Surrogate-model predictions

* zinc-blende indium phosphide in #216, magnesium incorporated on the indium sublattice adjacent to an interstitial cobalt atom: ML-DFT-HSE06 (remark: shallow levels aren't counted) transition level below conduction band (+1/0) 0.73 eV